Estimates for ideal, clean interfaces

crystal	method	remark	work of separation [J/m²]
Pm-3m Ni3Si(100) on Pm-3m NbO(100)	surrogate r²SCAN+rVV10	-	4.34
orthorhombic BiF3(100)/hexagonal CdS(11-20)	surrogate r²SCAN+rVV10	-	0.49
Pm-3n Mo3Si(100) on P213 RuSi(100)	surrogate r²SCAN+rVV10	this method failed a lab check: work of separation	4.9
D03 Fe3Al(100)/trigonal BaMg2Bi2(0001)	surrogate r²SCAN+rVV10	this method failed a lab check: work of separation	1.5
4H SiC(0001)B on I4/mmm Sr2ZnN2(110)	surrogate r²SCAN+rVV10	-	1.87
Fm-3m Rh(110) on P63/mmc Be(0001)	surrogate r²SCAN+rVV10	-	4.79
Fd-3m MgAl2O4(100) on I41/a BaMoO4(001)	surrogate r²SCAN+rVV10	-	1.91
fcc Pt(100)/tetragonal BaMoO4(001)	surrogate r²SCAN+rVV10	this method failed a lab check: work of separation	0.9
bcc Ta(111)/D03 Fe3Al(110)	surrogate r²SCAN+rVV10	-	4.17
L21 Co2FeAl(100)/CsCl-type NdHg(111)	surrogate r²SCAN+rVV10	-	2.95
cubic LuPd(111)/cubic InSb(111)A	surrogate r²SCAN+rVV10	this method failed a lab check: work of separation	2.06
orthorhombic BaPd(010)/rhombohedral As(0001)	surrogate r²SCAN+rVV10	-	0.8
wurtz-stannite Cu2HgSiSe4(010)/rhombohedral RbTmS2(0001)	surrogate r²SCAN+rVV10	-	0.29
cubic CoAl(110)/rhombohedral LaCuO3(10-14)	surrogate r²SCAN+rVV10	-	3.92
rhombohedral NaRhO2(10-14)/rhombohedral Ba2BiSbO6(01-12)	surrogate r²SCAN+rVV10	-	0.81
cubic YZn(110)/orthorhombic InGaN2(010) [wurtzite (10-10)]	surrogate r²SCAN+rVV10	this method failed a lab check: work of separation	2.62